Machine-learning estimates, not calculations

Crystal & Functional & Remark & Work of separation [J/m²] \\
\hline
TmMg(100)/BaSe(100) & ML-estimated r²SCAN+rVV10 & this method failed a lab check: work of separation & 0.88 \\
CoAl(110) in contact with TeO₂(101) & ML-estimated r²SCAN+rVV10 & this method failed a lab check: a work of adhesion's change between two substrates & 1.75 \\
Fe(100)/LaGa₂(101̄2) & ML-estimated r²SCAN+rVV10 & - & 2.76 \\
α-W(110)/NdHg(111) & ML-estimated r²SCAN+rVV10 & - & 3.08 \\
R-3m PtCoO2(0001) on P6422 TaSi2(0001) & ML-estimated r²SCAN+rVV10 & - & 6.44 \\
Ni(110)/InP(110) & ML-estimated r²SCAN+rVV10 & this method failed a lab check: work of separation & 3.12 \\
Immm V3B4(110) on Fm-3m Ag(111) & ML-estimated r²SCAN+rVV10 & - & 2.43 \\
CaO(100)/cubic C(100) & ML-estimated r²SCAN+rVV10 & - & 1.79 \\
SrGa₄(101)/tetragonal GeO₂(100) & ML-estimated r²SCAN+rVV10 & this method failed a lab check: work of separation & 1.14 \\
triclinic HfZrO₄(001) [baddeleyite (001)]/B₆O(011̄2) & ML-estimated r²SCAN+rVV10 & - & 3.53 \\
ZrW₂(110)/HfGeTe₄(010) & ML-estimated r²SCAN+rVV10 & this method failed a lab check: work of separation & 2.17 \\
K(110) in contact with Al-terminated Ti₃AlC₂(0001) & ML-estimated r²SCAN+rVV10 & this method has passed no lab check, and failed one on pairs that react & 0.85 \\
KN₃(001)/KAuO₂(010) & ML-estimated r²SCAN+rVV10 & - & 0.23 \\
NbAs₂(001)/PdS(110) & ML-estimated r²SCAN+rVV10 & this method failed a lab check: work of separation & 2.56 \\
Zr₅Te₄(100)/PrAlO₃(011̄2) & ML-estimated r²SCAN+rVV10 & this method failed a lab check: work of separation & 0.77 \\
P63/mmc Mg(10-10) on P42/nmc ZrO2(101) & ML-estimated r²SCAN+rVV10 & this method failed a lab check: work of separation & 0.91 \\
Ba₂ZnAs₂(010)/CrSi₂(101̄0) & ML-estimated r²SCAN+rVV10 & - & 1.3 \\
YZn(111)/Re(101̄0) & ML-estimated r²SCAN+rVV10 & - & 3.62 \\
Ce(001) on CoSi2(111) (fluorite structure) & ML-estimated r²SCAN+rVV10 & this method has passed no lab check, and failed one on pairs that react & 3.7 \\
RhTe(101̄0)/ZrTe₃(101̄) & ML-estimated r²SCAN+rVV10 & - & 0.57 \\
Y₂C₃(100)/AlInAs₂(001) [zincblende (100)] & ML-estimated r²SCAN+rVV10 & this method failed a lab check: work of separation & 1.96 \\
Ru(0001)/CuGaTe₂(110) & ML-estimated r²SCAN+rVV10 & this method failed a lab check: work of separation & 2.2 \\
MgPd(100)/BaHBr(001) & ML-estimated r²SCAN+rVV10 & this method failed a lab check: work of separation & 0.72 \\
Pm(0001)/Cr₅B₃(112) & ML-estimated r²SCAN+rVV10 & - & 3.75 \\